Learned estimates of DFT results for real and hypothetical materials.

Q: What does ML-HSE give for a nitrogen-for-tellurium substitution (NTe) in Ag2SnTe2S (Cmc2_1) (remark: further charges may be stable)?
A: The acceptor ionization energy (0/1-) is 0.11 eV.